Surrogate-model predictions

estimated r2SCAN+rVV10 predicts that SiO2 (100) [P41212] covered by orthorhombic BaPbO3 (100) has a work of separation of 2.82 J/m².
estimated r2SCAN+rVV10 predicts that orthorhombic Zr2Se (100) covered by CsCl-type YbIn (110) has a work of separation of 1.81 J/m².
estimated r2SCAN+rVV10 gives orthorhombic Ca2SiO4 (100) covered by hexagonal Zr (0001) (remark: this method failed a lab check: work of separation) a work of separation of 1.16 J/m².
estimated r2SCAN+rVV10 gives cubic RbCl (110) covered by rhombohedral Al2O3 (01-12) a work of separation of 0.54 J/m².